Values estimated by a neural network for real and hypothetical materials (not first-principles results).

[ML-r²SCAN] BiAgS (Pnma): bare plasma frequency ω_pl = 0.57 eV
[ML-r²SCAN] Ir₂InP (Cmmm): bare plasma frequency ω_pl = 5.15 eV
[ML-r²SCAN] Gd₄B₃Mg₄ (P4₃32): bare plasma frequency ω_pl = 1.96 eV
[ML-r2SCAN+rVV10] Ba₆As₂NSe (P2₁/c): bare plasma frequency ω_pl = 0.99 eV
[ML-r²SCAN] La4Au7Sn9 (P-4m2): bare plasma frequency ω_pl = 3.35 eV
[ML-r²SCAN] Sr₃Pt₄Ge₄ (C2/m): bare plasma frequency ω_pl = 3.54 eV
[ML-r²SCAN] Zr3RhPt2In2Al (Amm2): bare plasma frequency ω_pl = 2.98 eV
[ML-r²SCAN] Nb₂ZnIn (I4/mmm): bare plasma frequency ω_pl = 4.98 eV
[ML-r²SCAN] Ga₂Ir₃Cu (Cmmm): bare plasma frequency ω_pl = 5.82 eV
[ML-r²SCAN] Y3PtFe3 (C2/m): bare plasma frequency ω_pl = 1.83 eV
[ML-r²SCAN] Y₉In₂Sn (P4/m): bare plasma frequency ω_pl = 2.09 eV
[ML-r²SCAN] La₂AgAu (P4/mmm): bare plasma frequency ω_pl = 4.79 eV
[ML-r²SCAN] Ca₆InGa (I4/mmm): bare plasma frequency ω_pl = 3.85 eV
[ML-r²SCAN] SiSn₂Ge₃Rh₆ (P3m1): bare plasma frequency ω_pl = 4.74 eV
[ML-r²SCAN] SrAgNi₃ (Cmcm): bare plasma frequency ω_pl = 3.22 eV
[ML-r²SCAN] Ca₆Pd₅ (C2/m): bare plasma frequency ω_pl = 3.12 eV